ML estimates for known or invented materials (not calculations)

ML-r2SCAN+rVV10 gives Mg2BeS3 (Cmc21, #36) a density of 2.2 g/cm³.
ML-r2SCAN predicts that MgCoMo2 (P-6, #174) has a reflectance (633 nm) of 59 %.
ML-r2SCAN gives GaZn3 (P63/mmc) an elastic constant (C11) of 107 GPa.
ML-r2SCAN+rVV10 with HSE06 band edges gives a CaF2(110) [Fm-3m]/MgTe2O5(110) [Pbcn] stack a conduction offset (film less substrate) of 2.5 eV.
ML-r2SCAN gives Sc3Cu4Si2 (P-62m, #189) a zero point energy of 37 meV/atom.
ML-r2SCAN shifted to the HSE06 gap predicts that RaCaAs2O7 (P21/c) has a refractive index at 589 nm of 1.7.
ML-r2SCAN gives La6Sc3Sb2RhS3 (P4mm, #99) an interband ε2 (1.5 eV) of 13.
ML-HSE06 gives K3BiS3 (P21/m, #11) a reflectance below the gap of 0.10.